Values estimated by a neural network.

| crystal | space group | case | method | remark | ionization energy [eV] |
|---|---|---|---|---|---|
| Ni₃Mo₂O₈(WO₃) | #12 | (11-1)-oriented surface, from the bulk band edges | ML-r²SCAN+U | - | 6.24 |
| K₂Co₃O₄(101) surface | #72 | from the bulk band edges | ML-r²SCAN | - | 3.37 |
| C10H9ClO3 | P-1 | (321) surface, from the bulk band edges | ML-HSE06 | - | 6.22 |
| KHoMo₂O₈(22-1) surface | #15 | from the bulk band edges | ML-HSE06 | 4f levels left out | 8.42 |
| Cs₁₆Te₂Se₃S₃(01-1) surface | #2 | from the bulk band edges | ML-HSE06 | - | 2.96 |
| DyGd2O4Br | P4/mmm | (001) surface, from the bulk band edges | ML-HSE06 | 4f levels left out | 7.80 |
| TiO₂(110) surface | #225 | from the bulk band edges | ML-r²SCAN | - | 6.67 |
| CuBe₅O₆(211) surface | #131 | from the bulk band edges | ML-r²SCAN | - | 6.09 |